Compound, Symmetry, Method, Shear modulus of elasticity [GPa]
SnN2O6, P-3m1, ML-r2SCAN+rVV10, 14.1
C16H10CdN6S2, P-1, ML-r2SCAN+rVV10, 6.1